| Crystal | Space group | System | Method | Remark | Result |
|---|---|---|---|---|---|
| I4/mmm Bi2O2Se(101) on C2/m Sc2Si2O7(110) | - | - | ML-r2SCAN+rVV10 | this method failed a lab check | ideal work of separation 0.56 J m⁻² |
| P21/m TaSe3(001) on P-3m1 BaMg2P2(0001) | - | - | ML-r2SCAN+rVV10 with HSE06 band edges | this method failed a lab check | n-type barrier height 1.41 eV |
| 1L-MoSi2N4/Mo(111) interface | - | - | ML-r2SCAN+rVV10 with HSE06 band edges | this method failed a lab check | n-type barrier height -0.05 eV |
| S2SeSr | P-42_1m, tetragonal | - | ML-G0W0 with spin-orbit coupling | - | estimated band gap 2.66 eV |
| AlCu2Ta | Cm, monoclinic | - | ML-r2SCAN | - | bulk modulus B_0 172 GPa |
| germanium strontium oxynitride glass (Ge0.82Sr0.18O0.891N0.619) | - | - | ML-r2SCAN+rVV10 | a learned potential made the glass | formation energy per atom (E_form) -1.32 eV per atom |
| Cd(0001) bonded to Sn-terminated orthorhombic perovskite-structured SrSnO3(010) | - | - | ML-r2SCAN+rVV10 | this method failed a lab check | ideal work of separation 1.01 J m⁻² |
| Ba11Ir4O24 | I4_1/a, tetragonal | - | ML-r2SCAN | without LO-TO splitting | highest phonon wavenumber at q = 0 (without LO–TO splitting) 752 cm^-1 |
| Lu2MoO6 | P2_12_12_1, orthorhombic | - | ML-HSE06 | - | high-frequency dielectric constant 4.38 |
| aluminum silicon lanthanum oxynitride glass (Al0.45Si0.42La0.13O1.181N0.353) | - | - | ML-r2SCAN | a learned potential made the glass | estimated band gap E_g including band-tail states 3.34 eV |
| Fe2Co4AlSn | R-3m | (01-18) surface | ML-r2SCAN | - | vacuum work function 4.70 eV |
| Mn4Se5S | C2/m | S migration by the interstitial mechanism, path: the easiest | ML-r2SCAN on a learned potential's paths | - | diffusion energy barrier 0.56 eV |
| S2SnW(10-10) slab | P6_3/mmc, hexagonal | - | ML-r2SCAN+rVV10 | - | surface energy σ 1.02 J m⁻² |
| Li2O4Se(110) slab | P2_1/c, monoclinic | - | ML-r2SCAN+rVV10 | - | VBM depth below vacuum 7.68 eV |
| BeLiN | P4/nmm, tetragonal | neutral vacancy on the N sublattice, N-rich growth conditions | ML-r2SCAN | - | E_f 5.53 eV |
| La2Pd15Sb6Sr | Pmmn, orthorhombic | - | ML-r2SCAN | - | bare plasma frequency ω_pl 2.79 eV |